Estimated by a model fitted to DFT

crystal; method; remark; result
orthorhombic perovskite SrNbO₃(100)/cubic Co₂MnSi(110) junction; ML-predicted r2SCAN+rVV10; -; work of separation per unit area 2.59 J m⁻²
cubic Nb₃Pt(110)/AlB2-type ThNi₂(101̄1) junction; ML-predicted r2SCAN+rVV10; -; work of separation per unit area 3.79 J m⁻²
tetragonal Mo₃B₂(201)/orthorhombic Pt₂Ge₃(100) junction; ML-predicted r2SCAN+rVV10; -; work of separation per unit area 3.33 J m⁻²
MAX-phase V₂GaC(101̄0)/tetragonal MgSiAs₂(101) junction; ML-predicted r2SCAN+rVV10; this method failed a lab check: work of separation; work of separation per unit area 1.44 J m⁻²
face-centered cubic Pt(111)/tetragonal YSi₂(001) junction; ML-predicted r2SCAN+rVV10; -; work of separation per unit area 4.05 J m⁻²
cubic HfRu(110)/skutterudite CoSb₃(110) junction; ML-predicted r2SCAN+rVV10; this method failed a lab check: work of separation; work of separation per unit area 2.79 J m⁻²
Zr(0001) on LaInO3(001) (orthorhombic perovskite structure); ML-predicted r2SCAN+rVV10; this method failed a lab check: a work of adhesion's change between two substrates; interface separation energy 3.93 J m⁻²
tetragonal Pt₂Si(101)/orthorhombic Gd₃NbO₇(010) junction; ML-predicted r2SCAN+rVV10; this method failed a lab check: work of separation; work of separation per unit area 1.1 J m⁻²
t-ZrO₂(101)/orthorhombic FeSe₂(010) junction; ML-predicted r2SCAN+rVV10; -; work of separation per unit area 0.49 J m⁻²
orthorhombic HfSi₂(010)/tetragonal SrWO₄(112) junction; ML-predicted r2SCAN+rVV10; this method failed a lab check: work of separation; work of separation per unit area 1.58 J m⁻²
β-Co(100)/face-centered cubic Pb(100) junction; ML-predicted r2SCAN+rVV10; -; work of separation per unit area 2.43 J m⁻²
face-centered cubic Rh(111)/tetragonal HfH₂(112) junction; ML-predicted r2SCAN+rVV10; -; work of separation per unit area 3.79 J m⁻²
R-3c Ga2O3(01-12) on R-3c NdAlO3(11-20); ML-predicted r2SCAN+rVV10; -; work of separation per unit area 1.54 J m⁻²
tetragonal ZrS(001)/orthorhombic PdGe(101) junction; ML-predicted r2SCAN+rVV10; -; work of separation per unit area 0.91 J m⁻²
Pm-3m HfRu(111) on P-3m1 MgBr2(0001); ML-predicted r2SCAN+rVV10; this method failed a lab check: work of separation; work of separation per unit area 0.51 J m⁻²
TiAl3-type NbGa₃(101)/hexagonal Ho(0001) junction; ML-predicted r2SCAN+rVV10; -; work of separation per unit area 3.2 J m⁻²
cubic Mo₃Ge(100)/rhombohedral B(011̄2) junction; ML-predicted r2SCAN+rVV10; this method failed a lab check: work of separation; work of separation per unit area 4.82 J m⁻²
orthorhombic PtSi(011)/hexagonal Nb₃S₄(112̄0) junction; ML-predicted r2SCAN+rVV10; -; work of separation per unit area 1.19 J m⁻²
3C-Ag(111)/orthorhombic Cu₂GeTe₃(010) junction; ML-predicted r2SCAN+rVV10; -; work of separation per unit area 0.9 J m⁻²
P63/mmc Ti2GaC(0001) on Pnma Sr2Si(001); ML-predicted r2SCAN+rVV10; this method failed a lab check: work of separation; work of separation per unit area 1.93 J m⁻²
trigonal Co₂AlSi₂(0001)/trigonal MgBr₂(0001) junction; ML-predicted r2SCAN+rVV10; this method failed a lab check: work of separation; work of separation per unit area 0.27 J m⁻²
SnSe(100) [Pnma]/α-GaF₃(0001) junction; ML-predicted r2SCAN+rVV10; -; work of separation per unit area 0.34 J m⁻²
Al₃Sc(111)/W-terminated tungsten carbide-structured WC(0001) interface; ML-predicted r2SCAN+rVV10; this method has passed no lab check, and failed one on pairs that react; interface separation energy 4.02 J m⁻²
orthorhombic NiSi(111)/tetragonal Hf₃Ge₂(110) junction; ML-predicted r2SCAN+rVV10; -; work of separation per unit area 4.02 J m⁻²